According to ML-r²SCAN, the GaSc4CSb (110) surface in Cmcm, No. 63 has an E_vac − EF of 2.65 eV.
According to ML-r²SCAN, the AgCu4Tb (100) surface in F-43m, No. 216 has a H adsorption energy (r2SCAN) of -0.61 eV.
According to ML-r2SCAN+rVV10, 1L BiOCl on a W (100) electrode has a work of adhesion W_adh for rigid separation of 1.04 J m-2.
At the ML-r²SCAN level, the Sn2Ni9S2 (111) surface in I-4m2, No. 119 shows an E_vac − EF of 4.68 eV.
At the ML-r2SCAN+rVV10 level, KInGaAsO2 in P63/mmc shows a shear modulus of elasticity of 38.5 GPa.
According to ML-HSE06, the Ba3Te2As4 (11-1) surface in C2/c, No. 15 (from the bulk band edges) has a valence band maximum below the vacuum level of 4.17 eV.
According to ML-r2SCAN+rVV10 with HSE06 band edges, substitutional P on the Si site in silicon disulfide (SiS2) in Fdd2, No. 43 (in the growth that favours it most) (remark: further charges may be stable) has a defect formation enthalpy with the Fermi energy at midgap of 0.84 eV.
At the ML-r2SCAN+U level, the (101) surface of Ba2MnF7 in C2/c shows a surface energy σ of 0.41 J m-2.
At the ML-r²SCAN level, In4CdCa5BaO13 in Cc, No. 9 shows a shear modulus of elasticity of 60 GPa.
At the ML-r²SCAN level, NiAgSbS3 in P212121, No. 19 (remark: without LO-TO splitting) shows an ω_max(Γ) of 374 cm⁻¹.
According to ML-r²SCAN, Ru in dilute solid solution in bcc cobalt has an E_sol relative to the pure solute element of 0.73 eV.
According to ML-r²SCAN, a BiTi gate on a-ZrO2, with 2 O/nm² at the interface (remark: a learned potential made the glass) has a work of adhesion Wad for rigid separation of 2.48 J m-2.